Estimated by a model fitted to DFT

{"compound": "tetragonal Sr₂TiO₄(001) on a tetragonal BaWO₄(112) substrate", "method": "ML-estimated r2SCAN+rVV10", "ideal work of separation (W_sep) [J/m²]": 0.8}
{"compound": "tetragonal CoPt(100) on an orthorhombic Ca₃AsN(100) substrate", "method": "ML-estimated r2SCAN+rVV10", "remark": "this method failed a lab check: work of separation", "ideal work of separation (W_sep) [J/m²]": 2.4}
{"compound": "orthorhombic ZrGe₂(021) on a cubic GaAs(110) substrate", "method": "ML-estimated r2SCAN+rVV10", "remark": "this method failed a lab check: work of separation", "ideal work of separation (W_sep) [J/m²]": 1.2}
{"compound": "Ti-terminated 211 MAX-type Ti₂SC(0001) with an Al(111) overlayer", "method": "ML-estimated r2SCAN+rVV10", "remark": "this method has passed no lab check, and failed one on pairs that react", "separation work [J/m²]": 3.7}
{"compound": "orthorhombic Pt₃Ge₂(100) on a cubic Pt(110) substrate", "method": "ML-estimated r2SCAN+rVV10", "ideal work of separation (W_sep) [J/m²]": 3.5}
{"compound": "Im-3m K(100) on Fd-3m NdMg2(100)", "method": "ML-estimated r2SCAN+rVV10", "ideal work of separation (W_sep) [J/m²]": 0.7}
{"compound": "cubic NdSe(100) on a cubic PbS(100) substrate", "method": "ML-estimated r2SCAN+rVV10", "remark": "this method failed a lab check: work of separation", "ideal work of separation (W_sep) [J/m²]": 1.1}
{"compound": "orthorhombic FeAl₃Si₂(100) on a tetragonal TaRu(101) substrate", "method": "ML-estimated r2SCAN+rVV10", "ideal work of separation (W_sep) [J/m²]": 3.9}
{"compound": "Pm-3m PaIr3(100) on F-43m CdS(100)", "method": "ML-estimated r2SCAN+rVV10", "remark": "this method failed a lab check: work of separation", "ideal work of separation (W_sep) [J/m²]": 2.8}
{"compound": "orthorhombic Co₂Si(101) on a tetragonal TiAl(101) substrate", "method": "ML-estimated r2SCAN+rVV10", "ideal work of separation (W_sep) [J/m²]": 4.5}
{"compound": "tugarinovite-type MoO₂(100) with a Re(0001) overlayer", "method": "ML-estimated r2SCAN+rVV10", "remark": "this method has passed no lab check, and failed one on pairs that react", "separation work [J/m²]": 2.1}
{"compound": "orthorhombic SrRuO₃(100) on an orthorhombic LaScO₃(100) substrate", "method": "ML-estimated r2SCAN+rVV10", "remark": "this method failed a lab check: work of separation", "ideal work of separation (W_sep) [J/m²]": 3.3}
{"compound": "tetragonal ThCl₄(100) on a rhombohedral Bi₂Te₃(0001) substrate", "method": "ML-estimated r2SCAN+rVV10", "ideal work of separation (W_sep) [J/m²]": 0.2}
{"compound": "hexagonal YSi₂(112̄0) on a cubic MgAg(100) substrate", "method": "ML-estimated r2SCAN+rVV10", "ideal work of separation (W_sep) [J/m²]": 1.6}
{"compound": "trigonal Ta₂N(0001) on a cubic PrPt₂(111) substrate", "method": "ML-estimated r2SCAN+rVV10", "ideal work of separation (W_sep) [J/m²]": 4}
{"compound": "hexagonal ThIr₅(112̄1) on a cubic NiAl(110) substrate", "method": "ML-estimated r2SCAN+rVV10", "ideal work of separation (W_sep) [J/m²]": 3.9}
{"compound": "hexagonal ZrNi₃(0001) on a cubic HoRh(110) substrate", "method": "ML-estimated r2SCAN+rVV10", "ideal work of separation (W_sep) [J/m²]": 3.3}
{"compound": "tetragonal Zr₂Ni(211) on a hexagonal Ta₂AlC(0001) substrate", "method": "ML-estimated r2SCAN+rVV10", "ideal work of separation (W_sep) [J/m²]": 4.5}
{"compound": "rhombohedral HgIn(101̄4) on a cubic TiN(100) substrate", "method": "ML-estimated r2SCAN+rVV10", "ideal work of separation (W_sep) [J/m²]": 1}
{"compound": "hexagonal Mg(101̄0) on an orthorhombic Sr₂Si(010) substrate", "method": "ML-estimated r2SCAN+rVV10", "remark": "this method failed a lab check: work of separation", "ideal work of separation (W_sep) [J/m²]": 1.2}
{"compound": "tetragonal AgYTe₂(001) on a cubic BN(100) substrate", "method": "ML-estimated r2SCAN+rVV10", "ideal work of separation (W_sep) [J/m²]": 0.8}
{"compound": "orthorhombic K₂Se₃(100) on a cubic ZnS(110) substrate", "method": "ML-estimated r2SCAN+rVV10", "ideal work of separation (W_sep) [J/m²]": 0.5}
{"compound": "cubic Al(110) on a hexagonal CaP(101̄0) substrate", "method": "ML-estimated r2SCAN+rVV10", "remark": "this method failed a lab check: work of separation", "ideal work of separation (W_sep) [J/m²]": 1.7}
{"compound": "cubic TaC(100) on a cubic Ti₃AlN(100) substrate", "method": "ML-estimated r2SCAN+rVV10", "ideal work of separation (W_sep) [J/m²]": 2.6}